Estimates for ideal, clean interfaces

YNi₂(111) covered by TaN(10-10) [P-6m2] | ML-predicted r2SCAN+rVV10 | work of separation: 2.96 J/m²
P-31m Ta2N(10-10) on I4/mmm TiH2(101) | ML-predicted r2SCAN+rVV10 | work of separation: 3.11 J/m²